Machine-learning estimates, not calculations

Crystal, Space group, System, Functional, Result
HfO2, Pca21, W on Hf's site next to interstitial Ni, ML-HSE, Eb (positive = bound) for Fermi level at the conduction band minimum 0.05 eV
monoclinic ZrO2, -, cadmium-carbon pair (Cd_{Zr}–C_{O}), ML-estimated HSE, Eb (positive = bound) for C_{O}• + Cd_{Zr}′′ -> (C_{O}–Cd_{Zr})′ 1.23 eV
anatase TiO2, I4_1/amd, chlorine-phosphorus pair (Cl_{i}–P_{O}), surrogate HSE, Eb (positive = bound) for Fermi level in the middle of the gap 0.15 eV
rhombohedral LaAlO3, R-3c, As on Al's site next to Li on Al's site, ML-predicted HSE, Eb (positive = bound) for Fermi level at the valence band maximum -0.44 eV
tungstenite (WS2), P6_3/mmc, manganese-calcium pair (Mn_{i}–Ca_{W}), surrogate HSE, Eb (positive = bound) for Ca_{W}′ + Mn_{i}•• -> (Ca_{W}–Mn_{i})• 1.77 eV
beta-Ga2O3, C2/m, beryllium-chlorine pair (Be_{i}–Cl_{O}), ML-estimated HSE, Eb (positive = bound) for Fermi level at the host's own trapped hole's level -0.77 eV
wurtzite AlN, P63mc, Se on N's site next to a vacancy of N, ML-HSE, Eb (positive = bound) for Se_{N}× + Vac_{N}′′ -> (Se_{N}–Vac_{N})′′ 1.98 eV
θ-Al2O3, C2/m, strontium-potassium pair (Sr_{Al}–K_{Al}), ML-predicted HSE, Eb (positive = bound) for neutral pair from neutral constituents 1.29 eV
tetragonal GeO2, -, germanium-titanium pair (Ge_{i}–Ti_{Ge}), ML-estimated HSE, Eb (positive = bound) for Fermi level at the conduction band minimum 0.64 eV
c-Si, -, potassium-fluorine pair (K_{i}–F_{i}), surrogate HSE, Eb (positive = bound) for F_{i}• + K_{i}• -> (F_{i}–K_{i})•• -0.08 eV
zinc-blende GaAs, -, chromium-silicon pair (Cr_{i}–Si_{As}), ML-predicted HSE, Eb (positive = bound) for Si_{As}′ + Cr_{i}• -> (Si_{As}–Cr_{i})× 0.56 eV
zinc-blende CdTe, F-43m, titanium-oxygen pair (Ti_{Cd}–O_{Te}), estimated HSE, Eb (positive = bound) for neutral pair from neutral constituents 0.31 eV
α-quartz SiO2, P3_221, sodium-hafnium pair (Na_{Si}–Hf_{Si}), ML-predicted HSE, Eb (positive = bound) for Hf_{Si}× + Na_{Si}′ -> (Hf_{Si}–Na_{Si})′ 1.41 eV
antiferrodistortive SrTiO3, -, nickel-gallium pair (Ni_{Sr}–Ga_{Ti}), surrogate HSE, Eb (positive = bound) for Fermi level at the host's own trapped hole's level 0.28 eV
hexagonal La2O3, -, copper-phosphorus pair (Cu_{i}–P_{La}), ML-predicted HSE, Eb (positive = bound) for P_{La}′′ + Cu_{i}′ -> (P_{La}–Cu_{i})′′′ 1.71 eV
monoclinic Ga1 In1 O4 Zn1, P2/m, "zinc-tellurium pair (Zn_{Ga}–Te_{O}), an ordered alloy", ML-HSE, Eb (positive = bound) for Te_{O}•• + Zn_{Ga}′ -> (Te_{O}–Zn_{Ga})• 1.41 eV